Surrogate-model predictions

Within surrogate HSE06 hybrid DFT, the beryllium–hydrogen complex (Be_Zn–H_i) in wurtzite ZnO is found to have a binding energy (positive if they attract) (between neutral defects) of 0.42 eV.

Within ML-HSE06 hybrid DFT, the nitrogen–manganese complex (N_Si–Mn_i) in diamond cubic Si (Fd-3m) is found to have a binding energy (positive if they attract) (N_Si(0) + Mn_i(+1) → N_Si–Mn_i(+1)) of 1.86 eV.